Machine-learning estimates, not calculations

crystal & method & remark & work of separation [J/m²] \\
\hline
HoTe(100) deposited on Ag(100) & estimated r²SCAN+rVV10 & - & 1.35 \\
P63/mmc VP(10-10) on Fm-3m HoTe(100) & estimated r²SCAN+rVV10 & - & 1.39 \\
Co$_2$MnAl(100) deposited on Bi$_2$Al$_4$O$_9$(001) & estimated r²SCAN+rVV10 & this method failed a lab check: work of separation & 1.49 \\
interface between Pb(001) and WSi-terminated W5Si3-type W$_5$Si$_3$(110) & estimated r²SCAN+rVV10 & this method has passed no lab check, and failed one on pairs that react & 2.08 \\